Surrogate-model predictions for materials that may not exist (not simulated directly)

Calculations on Ca3Ni4 in Cmcm with ML-r2SCAN yield a formation energy of -0.07 eV/atom. Calculations on Al–Ge metallic glass (94 at.% Al and 6 at.% Ge) with ML-r2SCAN (remark: a learned potential made the glass) yield a static dielectric constant of 14.9. Calculations on Cs2GdBr5 in I4mm with ML-r2SCAN+rVV10 yield a mean electron effective mass of 23.1 m_e. Calculations on interstitial Be in Cd3V2O8 in R-3m (in the growth that favours it most) with ML-r2SCAN with HSE06 band edges (remark: further charges may be stable) yield a formation energy with Fermi level in mid gap of 0.38 eV. Calculations on 1L-BiOBr on a HfSiS electrode with ML-r2SCAN+rVV10 with HSE06 band edges (remark: this method failed a lab check) yield an electron barrier of -0.07 eV. Calculations on Ba6As2PN in P21/c with ML-r2SCAN+rVV10 yield a bulk modulus of 33.9 GPa. With ML-r2SCAN+rVV10, we obtain for the TiN(100)/Bi4Se3(0001) interface (remark: this method failed a lab check) a work of separation of 0.70 J/m². With ML-HSE06, we obtain for CsSnPS4 in P21 an estimated band gap of 2.81 eV. With an ML model of a dielectric-dependent hybrid with spin–orbit coupling, we obtain for the SrHfxTi1−xO3 (x = 0.75)/CaSnO3 heterojunction, (001) orientation, at the in-plane lattice constant of PbHf0.25Ti0.75O3 (remark: this method failed a lab check) a hole barrier from the first layer into the second of 0.50 eV. With ML-r2SCAN+U, we obtain for the Mg7VO8(122) surface in Pmmm a surface energy of 1.20 J/m2. Calculations on the Hf4Zr4C3N3(101) surface in Pnnm with ML-r2SCAN yield a work function of 3.18 eV. With ML-r2SCAN, we obtain for amorphous Mg36B25Ti21Zr18 (remark: a learned potential made the glass) a formation energy of -0.09 eV/atom. Calculations on amorphous La50Mg32Si9Ta9 oxide with ML-r2SCAN (remark: a learned potential made the glass) yield an estimated gap with tail states of 4.02 eV. Calculations on Zn0.5Cd0.5Se0.125Te0.875/AlP on GaSb(001) with ML-HSE06 with spin–orbit coupling (remark: this method failed a lab check) yield an electron barrier from the first layer into the second of -0.53 eV. Calculations on Mg2Ge in Fm-3m with ML-r2SCANh (remark: without LO-TO splitting) yield a highest zone-center phonon frequency of 253 cm-1. With ML-PBEsol, we obtain for the Ca2CrP2(010) surface in Ibam a surface energy of 0.67 J/m2. Calculations on Lu and Se on each other's sites in Lu7Ge3As3Se6S3 in I-4 (charge: 0) with ML-r2SCAN yield an energy to exchange two nearby atoms of 6.17 eV. With ML-DD-RSH-CAM, we obtain for the point defect V_P in Li11TiP5 in Cm (remark: further charges may be stable) a transition level above valence band (+1/0) of 1.38 eV. Calculations on Sr2CoCl6 in P21/c with ML-r2SCAN+U+rVV10 yield a formation energy of -2.24 eV/atom. Calculations on a-Sb–Te–S (5 at.% Sb, 91 at.% Te and 4 at.% S) with ML-r2SCAN+rVV10 (remark: a learned potential made the glass) yield a formation energy of 0.11 eV/atom. With ML-r2SCAN+rVV10, we obtain for a neutral Au vacancy in Cs6AuCl5 in C2/m (Au-rich) a formation energy of 1.33 eV. Calculations on the interface between crystalline Pd3Ti and a-HfSiO4 with ML-r2SCAN (remark: a learned potential made the glass) yield a unrelaxed work of separation of 1.85 J/m². With ML-r2SCAN, we obtain for C12H11ClN2O in P21 an electronic permittivity by r2SCAN of 2.93. With ML-r2SCAN, we obtain for HfTaCoO5 in R-3 a shear modulus of 55 GPa.